{"formula": "Cu2InAlSe2Te2", "sg": "P1", "xc": "ML-r²SCAN shifted to the HSE06 gap", "photon energy at which the direct absorption coefficient reaches 1 μm⁻¹ [eV]": 1.47}